Rough figures, taken from calculations and perturbed at random

Within approximate HSE06 hybrid DFT, a Be substitutional adjacent to a B substitutional in C (Fd-3m, no. 227) is found to have a transition level ε(-1/-2) measured down from the CBM of 1.63 eV.
B on Si's site next to interstitial Na in alpha-quartz SiO2 (P3221) was studied in approximate HSE06 hybrid DFT (remark: the host may rearrange around B_Si–Na_i(-2); some electrons of B_Si–Na_i(-2) may be the host's own), where its transition level ε(0/-2) measured down from the CBM equals -0.18 eV.
Within approximate HSE06 hybrid DFT, a B monovacancy adjacent to B-site Be in cubic BAs (F-43m, no. 216) is found to have a transition level ε(0/-1) measured down from the CBM of 1.67 eV.
Within approximate HSE06 hybrid DFT, Al-site Zr adjacent to Al-site Zn in α-Al2O3 is found to have a transition level ε(+2/+1) measured down from the CBM of 8.04 eV.